Learned estimates of DFT results for materials that may not exist:

We ran ML-r2SCAN on a neutral vacant N site in Hf₃ErN₄ in Pm3̄m, cubic (N-rich) and found that its defect formation enthalpy ΔHf is 3.67 eV.
When a neutral vacant Al site in Al₂Ca₅Sc in I4/mmm, tetragonal (Al-rich) is calculated with ML-r2SCAN, the defect formation enthalpy ΔHf is 1.43 eV.
When a neutral vacant O site in HfScNaO₄ in Pmc2₁, orthorhombic (O-rich) is calculated with ML-r2SCAN, the defect formation enthalpy ΔHf is 6.95 eV.
We ran ML-r2SCAN on a neutral vacant Pd site in Au₃Pd₅ in I4/mcm, tetragonal (Pd-rich) and found that its defect formation enthalpy ΔHf is 0.76 eV.